Estimated by a model fitted to DFT

Q: What does ML-r2SCAN+rVV10 give for Li(110) (Im3̄m) grown on LaPb₃(100) (Pm3̄m)?
A: The work of separation is 1.4 J/m².

Q: What does ML-r2SCAN+rVV10 give for Fd-3m C(100) on F-43m AlP(100)?
A: The work of separation is 4.06 J/m².

Task: estimate the ML-r2SCAN+rVV10 result for Im-3m W(110) on Pm-3m FeNi3(100).
Answer: work of separation 6.11 J/m²

Task: estimate the ML-r2SCAN+rVV10 result for AgGaTe₂(110) (I4̄2d) grown on RbTbS₂(101̄4) (R3̄m).
Answer: work of separation 0.44 J/m²

Q: What does ML-r2SCAN+rVV10 give for CaSO₄(001) (Cmcm) grown on Ta₂O₅(100) (C2/c)?
A: The work of separation is 0.56 J/m².

Q: What does ML-r2SCAN+rVV10 give for PtSn₂(111) (Fm3̄m) grown on SrTl(110) (Pm3̄m)?
A: The work of separation is 1.47 J/m².

Task: estimate the ML-r2SCAN+rVV10 result for PtGe₂(010) (Pnnm) grown on BaTiO₃(112̄0) (R3m) (remark: this method failed a lab check: work of separation).
Answer: work of separation 1.11 J/m²

Q: What does ML-r2SCAN+rVV10 give for Sn(100) (I4₁/amd) grown on ZnTe(110) (F4̄3m) (remark: this method failed a lab check: work of separation)?
A: The work of separation is 0.43 J/m².